1. Cs2Cu2CdBi2 (space group C2/m): ML-r2SCAN density ρ 5.71 g/cc
2. Rb3RuO3 (space group Cmcm): ML-r2SCAN+rVV10 valence-band separation E_v1 − E_v2 within the VBM spin channel 0.002 eV